These calculated values have been blurred a little, so none is exact

According to approximate HSE06, the C_O-Hf_Zr complex in monoclinic ZrO2 (P21/c) (remark: C_O–Hf_Zr(+6) may not be converged) has a +6/+4 ionization level above the VBM of 2.94 eV. At the approximate HSE06 level, the C_O substitutional defect adjacent to substitutional Hf on the In site in bixbyite In2O3 (remark: at or just beyond a band edge in HSE06) shows a transition level for 0/-1 relative to the VBM of 2.71 eV. According to approximate HSE06, substitutional O on the F sublattice in fluorite CaF2 (remark: the host may rearrange around O_F(+1)) has a ε(+1/0) above the valence band maximum of 2.09 eV. At the approximate HSE06 level, Al replacing a Hf atom in o-HfO2 (Pca21) (remark: the host may rearrange around Al_Hf(+1)) shows a thermodynamic +1/0 level above the valence band of -0.05 eV. At the approximate HSE06 level, a N_O substitution in anatase TiO2 (remark: the host may rearrange around N_O(+7); N_O(+7) may not be converged) shows a E(+7/+5) − E_VBM of 1.56 eV. At the approximate HSE06 level, the Sc_Si substitutional defect next to substitutional Cl on the C site in 4H-SiC (P63mc) shows a location of ε(+2/+1) above the valence band edge of 2.23 eV. According to approximate HSE06, substitutional S on the O sublattice in α-quartz SiO2 (remark: at or just beyond a band edge in HSE06) has a transition level above valence band (0/-1) of 7.91 eV. According to approximate HSE06, Bi on Si's site next to interstitial Ni in silicon has a +1/0 ionization level above the VBM of 1.16 eV. According to approximate HSE06, the 1NN complex of a single Y atom replacing Al with substitutional B on the Al site in w-AlN has a transition level for 0/-1 relative to the VBM of 5.62 eV. At the approximate HSE06 level, substitutional B on the Ge site in the first coordination shell of a vacant Si site in zinc-blende SiGe (F-43m) (an ordered alloy) shows a ε(-1/-2) referenced to the valence band edge of 1.16 eV. At the approximate HSE06 level, N on O's site next to Sn on In's site in crystalline InGaZnO4, with Ga and Zn ordered in rows shows a transition level for +1/0 relative to the VBM of 1.07 eV. At the approximate HSE06 level, the As_N-Cd_Ga complex in wurtzite GaN (P63mc) (remark: As_N–Cd_Ga can rearrange into a lower defect) shows a (0/-1) level measured from the valence band maximum of 1.76 eV. At the approximate HSE06 level, a titanium atom occupying a molybdenum site next to a vacancy on the molybdenum site in bulk 2H-MoS2 (remark: Ti_Mo–v_Mo(-3) may not be converged) shows a -2/-3 charge-state transition energy above the VBM of 1.93 eV. At the approximate HSE06 level, Mo on W's site next to a vacancy of Se in 2H-WSe2 (P63/mmc) shows a transition level above valence band (0/-1) of 0.99 eV.